Estimated by a model fitted to DFT

We ran estimated r²SCAN+rVV10 on a film of orthorhombic Ag3AsS4(010) on rhombohedral Bi2Te2Se(0001) and found that its work of separation is 0.29 J m-2.
When Fm-3m NdS(100) on P6322 Ni3N(0001) is calculated with estimated r²SCAN+rVV10, the work of separation is 2.58 J m-2.
When a film of hexagonal Hf2S(0001) on NaCl-type InTe(111) is calculated with estimated r²SCAN+rVV10, the work of separation is 2.55 J m-2.
We ran estimated r²SCAN+rVV10 on a film of rhombohedral LiCoO2(0001) on orthorhombic Sr2Ge(010) and found that its work of separation is 1.1 J m-2.
We ran estimated r²SCAN+rVV10 on a film of B2 HoHg(110) on orthorhombic Ag3Sn(100) and found that its work of separation is 1.92 J m-2.
When P63/mmc Nb2GaC(10-10) on Pm-3m MgAu(110) is calculated with estimated r²SCAN+rVV10, the work of separation is 1.88 J m-2.
We ran estimated r²SCAN+rVV10 on R-3m CdCl2(0001) on R-3m NaTmS2(0001) and found that its work of separation is 0.3 J m-2.
When a film of cubic Ca(111) on hexagonal InN(0001)A is calculated with estimated r²SCAN+rVV10 (remark: this method failed a lab check: work of separation), the work of separation is 2.34 J m-2.
We ran estimated r²SCAN+rVV10 on a film of rhombohedral B13C2(01-12) on orthorhombic Bi2TeO6(010) (remark: this method failed a lab check: work of separation) and found that its work of separation is 3.92 J m-2.
When a film of L12 Ni3Si(110) on cubic LiCl(100) is calculated with estimated r²SCAN+rVV10 (remark: this method failed a lab check: work of separation), the work of separation is 0.83 J m-2.
When a film of rhombohedral Sb(01-15) on cubic ZnTe(111)B is calculated with estimated r²SCAN+rVV10 (remark: this method failed a lab check: work of separation), the work of separation is 0.4 J m-2.
We ran estimated r²SCAN+rVV10 on a film of cubic Mo3Ge(111) on ζ-Fe2N-type W2C(101) and found that its work of separation is 5.24 J m-2.